Surrogate-model predictions

Within estimated DFT-HSE06, a potassium-on-hafnium substitution complexed with a carbon-on-oxygen substitution in ferroelectric orthorhombic HfO2 (remark: shallow levels aren't counted) is found to have a (-/2-) double acceptor level above the valence band of 3.71 eV.